amorphous Si48Al36Cu16 oxide by ML-DFT (r2SCAN) (remark: a learned potential made the glass) -> εs 6.03
a-Si0.59Mg0.29Al0.12O1.65 by ML-DFT (r2SCAN) (remark: a learned potential made the glass) -> εs 5.98
a-Mg0.34Ge0.29Te0.37 by ML-DFT (r2SCAN) (remark: a learned potential made the glass) -> εs 18.2
a-Ta0.78P0.15Zr0.07O2.47 by ML-DFT (r2SCAN) (remark: a learned potential made the glass) -> εs 16.0